Surrogate-model predictions

TiSi$_2$(021) [Cmcm]/Co$_2$FeGa(111) stack by ML-r²SCAN+rVV10 => work per unit area to separate the interface into two free surfaces 4.54 J/m²